Compound, Symmetry, Theory, Result
monoclinic Y6Mg5SnSe6O10, P2_1, ML-r2SCAN+rVV10, effective mass (holes) 1.14 m₀
La4N2SeS2, C2/m, ML-r2SCAN+rVV10, effective mass (holes) 1.07 m₀
orthorhombic LaFeN2, Fmm2, ML-r²SCAN, effective mass (holes) 2.25 m₀
monoclinic CaZnSnN2, P2_1/m, ML-r²SCAN, effective mass (holes) 0.64 m₀
tetragonal Sr10Mg5S3Mo2O30, I4/m, ML-r²SCAN, effective mass (holes) 3.03 m₀
triclinic C4H10Sn, P-1, ML-r2SCAN+rVV10, effective mass (holes) 3.22 m₀
MgCd2As6O18, R-3m, ML-r2SCAN+rVV10, effective mass (holes) 3.6 m₀
CaGa2O(BO3)2, R-3c, ML-r²SCAN, effective mass (holes) 8.9 m₀
orthorhombic Nb2Pt3Se8, Pbam, ML-r²SCAN, effective mass (holes) 1.40 m₀
tetragonal Ba4Ge3O10, I4/mmm, "an ML model of a calculation of effective masses (r2SCAN on HSE06's structure, without spin-orbit coupling)", mean hole effective mass mh* 2.63 m₀
orthorhombic Y3ScO6, Cmc2_1, ML-r²SCAN, effective mass (holes) 2.46 m₀
C8H14Br2N2Te2, P21/c, ML-r2SCAN+rVV10, effective mass (holes) 2.63 m₀
FeNb2O7, P-1, ML-r2SCAN+U, effective mass (holes) 4.4 m₀
orthorhombic MgBeCd3B2S8, Pmm2, "ML-r2SCAN, averaged at 300 K, over all directions", mean hole effective mass mh* 1.14 m₀
orthorhombic Ba3SrSi2Ge2Sb2P6, Fddd, ML-r2SCAN+rVV10, effective mass (holes) 0.64 m₀
tetragonal K5In3F14, P4/mnc, ML-r²SCAN, effective mass (holes) 12.2 m₀
trigonal KAgHfCl6, P-31c, ML-r2SCAN+rVV10, effective mass (holes) 16.6 m₀
La8O8S3Se, P4/mmm, ML-r²SCAN, effective mass (holes) 1.21 m₀
TiMn2Al4Ge2Te2O18, Pbcn, ML-r2SCAN+U, effective mass (holes) 12.5 m₀
monoclinic Ge6TeS5, C2/m, ML-r2SCAN+rVV10, effective mass (holes) 0.158 m₀
orthorhombic AlTaWO7, Pnna, ML-r2SCAN+rVV10, effective mass (holes) 3.20 m₀
Cs2NaFeO3, Cmme, ML-r²SCAN, effective mass (holes) 18.0 m₀
orthorhombic K2NaSb, Cmcm, ML-r2SCAN+rVV10, effective mass (holes) 2.76 m₀
Cs2TlSb2Cl9, P-3m1, ML-r2SCAN+rVV10, effective mass (holes) 0.69 m₀
triclinic C3H3N3O3, P-1, ML-r2SCAN+rVV10, effective mass (holes) 6.2 m₀
InIBr2Cl2, I-42m, ML-r2SCAN+rVV10, effective mass (holes) 4.7 m₀
triclinic Sr6V2TeSe4O9, P-1, ML-r²SCAN, effective mass (holes) 2.85 m₀
rhombohedral Rh3VO6, R3, ML-r2SCAN+U, effective mass (holes) 4.1 m₀
BaPdCl6, C2/c, ML-r2SCAN+rVV10, effective mass (holes) 3.9 m₀
KRb3Bi2O5, Cm, ML-r²SCAN, effective mass (holes) 8.8 m₀
KTlNaBr6, P312, ML-r2SCAN+U+rVV10, effective mass (holes) 9.2 m₀
monoclinic K3Li3Ta2Se8, C2/c, ML-r2SCAN+rVV10, effective mass (holes) 2.04 m₀